Estimates for ideal, clean interfaces

ML-r2SCAN+rVV10 predicts that cubic ScPt (110) deposited on MoSi2-type TaNi2 (112) has a work of separation of 3.45 J/m².
ML-r2SCAN+rVV10 predicts that C15 YRh2 (110) deposited on monoclinic BiVO4 (010) (remark: this method failed a lab check: work of separation) has a work of separation of 2.35 J/m².
ML-r2SCAN+rVV10 predicts that a film of Y (0001) on SiO2 (111) (α-cristobalite type) (remark: this method failed a lab check: a work of adhesion's change between two substrates) has a work of separation of 2.09 J/m².
ML-r2SCAN+rVV10 gives orthorhombic Ir3Si4 (100) deposited on face-centered cubic Ag (100) a work of separation of 2.28 J/m².
ML-r2SCAN+rVV10 gives α-Al (100) deposited on P-AuBr (001) (remark: this method failed a lab check: work of separation) a work of separation of 0.32 J/m².
ML-r2SCAN+rVV10 gives hexagonal LiPd (10-10) deposited on orthorhombic NiSi (001) a work of separation of 3.46 J/m².
ML-r2SCAN+rVV10 predicts that 413 MAX phase AlTi4N3 (0001) deposited on orthorhombic V2C (110) has a work of separation of 4.52 J/m².
ML-r2SCAN+rVV10 predicts that a film of Na (110) on rock salt-type CaO (110) (remark: this method failed a lab check: a work of adhesion's change between two substrates) has a work of separation of 0.84 J/m².
ML-r2SCAN+rVV10 predicts that a film of Al (111) on wolframite-type InTaO4 (010) (remark: this method failed a lab check: a work of adhesion's change between two substrates) has a work of separation of 1.74 J/m².
ML-r2SCAN+rVV10 predicts that rhombohedral Pt3Te4 (0001) deposited on hexagonal YGa2 (11-20) has a work of separation of 1.31 J/m².
ML-r2SCAN+rVV10 predicts that CsCl-type TmTl (110) deposited on orthorhombic GeSe (001) (remark: this method failed a lab check: work of separation) has a work of separation of 1.53 J/m².
ML-r2SCAN+rVV10 gives hexagonal Hf5Ge3 (10-10) deposited on rutile IrO2 (100) a work of separation of 5.96 J/m².
ML-r2SCAN+rVV10 predicts that cubic LaAlO3 (110) deposited on cubic FeS2 (100) has a work of separation of 0.99 J/m².
ML-r2SCAN+rVV10 gives Pnma Cr3C2(100) on Cmcm YGe3(010) a work of separation of 4.05 J/m².
ML-r2SCAN+rVV10 predicts that orthorhombic Pt2Ge3 (100) deposited on cubic LaPb3 (111) has a work of separation of 2.19 J/m².
ML-r2SCAN+rVV10 gives M'-GdTaO4 (010) deposited on orthorhombic Ag2BaSnSe4 (001) a work of separation of 0.59 J/m².